# Surrogate-model predictions for materials that may not exist (not simulated directly)

La2ZrIr4Si3 in #115 | ML-r2SCAN meta-GGA | bulk modulus of elasticity: 165 GPa
BiCa2O4 in #160 | ML-r2SCAN meta-GGA | bulk modulus of elasticity: 98 GPa
Pd4AgZn3 in R-3m | ML-r2SCAN meta-GGA | bulk modulus of elasticity: 155 GPa
Ca2YNb3B12Ru18 in Pmmm | ML-r2SCAN meta-GGA | bulk modulus of elasticity: 239 GPa
Mg3Rh2In in P4/mmm | ML-r2SCAN meta-GGA | bulk modulus of elasticity: 80 GPa
Li4AuAs2 in #63 | ML-r2SCAN meta-GGA | bulk modulus of elasticity: 45 GPa
PdB3 in #123 | ML-r2SCAN meta-GGA | bulk modulus of elasticity: 227 GPa
Bi(NO3)3 in #14 | ML-r²SCAN+rVV10 | bulk modulus of elasticity: 21 GPa
IrSZn in #14 | ML-r2SCAN meta-GGA | bulk modulus of elasticity: 142 GPa
La2HgTe4 in #122 | ML-r²SCAN+rVV10 | bulk modulus of elasticity: 47 GPa
La3RhSb2In3 in #189 | ML-r2SCAN meta-GGA | bulk modulus of elasticity: 68 GPa
Zr2V4IrN3 in #42 | ML-r2SCAN meta-GGA | bulk modulus of elasticity: 231 GPa
Sr2RhF6 in P42/mnm | ML-r2SCAN meta-GGA | bulk modulus of elasticity: 63 GPa
Sr3MgTa2O9 in #164 | ML-r2SCAN meta-GGA | bulk modulus of elasticity: 155 GPa
Co2TiSe4 in #12 | ML-r2SCAN meta-GGA | bulk modulus of elasticity: 68 GPa
NiAl2TeO8 in #65 | ML-r²SCAN+U | bulk modulus of elasticity: 223 GPa
SrRhNiGe2 in P4/nmm | ML-r2SCAN meta-GGA | bulk modulus of elasticity: 104 GPa
Y4MnSn3B3Mo3 in #63 | ML-r2SCAN meta-GGA | bulk modulus of elasticity: 108 GPa
ordered ZnSe0.8S0.2 in #82 | ML-r2SCAN meta-GGA | bulk modulus of elasticity: 67 GPa
NaGaSi in #129 | ML-r2SCAN meta-GGA | bulk modulus of elasticity: 41 GPa
Y3Sb4 in #220 | ML-r²SCAN+rVV10 | bulk modulus of elasticity: 66 GPa
Lu4Nb3ZnSeO5 in C2/m | ML-r2SCAN meta-GGA | bulk modulus of elasticity: 141 GPa
CuCd2AlSe4 in #121 | ML-r²SCAN+rVV10 | bulk modulus of elasticity: 61 GPa
KHf2(PO4)3 in #167 | ML-r2SCAN meta-GGA | bulk modulus of elasticity: 122 GPa
Sc2Te3 in #62 | ML-r²SCAN+rVV10 | bulk modulus of elasticity: 50 GPa
CuSnGa in #189 | ML-r2SCAN meta-GGA | bulk modulus of elasticity: 75 GPa
Ba2GaInSe5 in #123 | ML-r²SCAN+rVV10 | bulk modulus of elasticity: 41 GPa
Cs2SnF6 in P-3m1 | ML-r2SCAN meta-GGA | bulk modulus of elasticity: 24 GPa
BiBa2ScO6 in #146 | ML-r2SCAN meta-GGA | bulk modulus of elasticity: 119 GPa
ZrW5Nb6 in #71 | ML-r2SCAN meta-GGA | bulk modulus of elasticity: 218 GPa
AgMoF4 in #15 | ML-r2SCAN meta-GGA | bulk modulus of elasticity: 35 GPa
ordered CaTe0.5Se2.5 in #8 | ML-r²SCAN+rVV10 | bulk modulus of elasticity: 33 GPa